selenium in titanium at 400 K by ML-r2SCAN => GB segregation free energy -0.61 eV
osmium in tantalum at 450 K by ML-r2SCAN => GB segregation free energy -0.40 eV
Ge in hcp Co at 500 K by ML-r2SCAN => GB segregation free energy -0.29 eV
bromine in aluminum at 800 K by ML-r2SCAN => GB segregation free energy -1.60 eV
tin in aluminum at 600 K by ML-r2SCAN => GB segregation free energy -0.66 eV
potassium in silver at 700 K by ML-r2SCAN => GB segregation free energy -0.80 eV
cadmium in gold at 650 K by ML-r2SCAN => GB segregation free energy -0.23 eV
F-doped hcp-Co at 750 K by ML-r2SCAN => GB segregation free energy -1.11 eV
Ga-doped hcp-Co at 400 K by ML-r2SCAN => GB segregation free energy -0.18 eV
aluminum in iridium at 400 K by ML-r2SCAN => GB segregation free energy -0.28 eV
beryllium in iridium at 400 K by ML-r2SCAN => GB segregation free energy -0.69 eV
rhenium in copper at 400 K by ML-r2SCAN => GB segregation free energy -0.27 eV
gallium in silver at 600 K by ML-r2SCAN => GB segregation free energy -0.19 eV
hydrogen in rhodium at 850 K by ML-r2SCAN => GB segregation free energy -0.36 eV
bismuth in silver at 750 K by ML-r2SCAN => GB segregation free energy -0.31 eV
oxygen in aluminum at 500 K by ML-r2SCAN => GB segregation free energy -0.34 eV